Machine-learning estimates, not calculations

the orthorhombic Nb$_3$B$_4$(001)/tetragonal GeO$_2$(110) interface was studied in surrogate r2SCAN+rVV10 (remark: this method failed a lab check: work of separation), where its W$_{sep}$ equals 2.4 J/m^2.

Within surrogate r2SCAN+rVV10, Im-3m Na(110) on R-3m Ti8C5(01-15) is found to have a W$_{sep}$ of 1.1 J/m^2.

Within surrogate r2SCAN+rVV10, Au(111) on top of MoB$_2$(01$\bar{1}$2) (remark: this method has passed no lab check, and failed one on pairs that react) is found to have a W$_{sep}$ of 2.8 J/m^2.

the orthorhombic ScSi(010)/fcc Pd(110) interface was studied in surrogate r2SCAN+rVV10, where its W$_{sep}$ equals 4.9 J/m^2.

Within surrogate r2SCAN+rVV10, the hexagonal Zr$_3$Al$_3$C$_5$(0001)/hexagonal InGaO$_3$(10$\bar{1}$0) interface (remark: this method failed a lab check: work of separation) is found to have a W$_{sep}$ of 2.6 J/m^2.

Within surrogate r2SCAN+rVV10, Fm-3m TbAs(100) on I4/m Ba2CaWO6(110) (remark: this method failed a lab check: work of separation) is found to have a W$_{sep}$ of 1.5 J/m^2.

the Heusler Co$_2$MnSn(110)/orthorhombic ScGe$_2$(010) interface was studied in surrogate r2SCAN+rVV10, where its W$_{sep}$ equals 2.8 J/m^2.

Within surrogate r2SCAN+rVV10, the cubic TiRu(110)/cubic NaBr(110) interface (remark: this method failed a lab check: work of separation) is found to have a W$_{sep}$ of 0.7 J/m^2.